crystal & functional & remark & work per unit area to separate the interface into two free surfaces [J m-2] \\
\hline
orthorhombic BaAg2(011)/cubic RbH(110) junction & ML-r²SCAN+rVV10 & this method failed a lab check & 0.46 \\